Approximate values: calculated results with some random noise added.

The approximate hybrid DFT (HSE06) binding energy of the complex (isolated defects minus complex) for neutral pair from neutral constituents for the F-N pair (Fᵢ–N_C) in 4H-SiC (P6₃mc) is about 4.3 eV.
For the change in the band offsets of In₀.₅Al₀.₅As relative to In₀.₅Ga₀.₅As of Sb_As at the In₀.₅Al₀.₅As/In₀.₅Ga₀.₅As(001) interface (0.72×10¹⁴ per cm²), approximate DFT (r2SCAN) yields 0.01 eV.
The upper limit of the migration energy for three-dimensional diffusion for Oᵢ diffusion in bulk 2H-WSe₂ (P6₃/mmc, charge state 0), according to approximate DFT (r2SCAN), is 2.30 eV.
According to approximate hybrid DFT (HSE06), the energy barrier for three-dimensional migration for Ag migration by the interstitial mechanism in TiO2 (I41/amd, anatase, charge +1) equals about 0.6 eV.
Here the (0/-) acceptor level below the conduction band for the F-Al pair (FO–AlZr) in ZrHfO₄ (Pc, an ordered alloy) is given by approximate hybrid DFT (HSE06) as 0.3 eV.
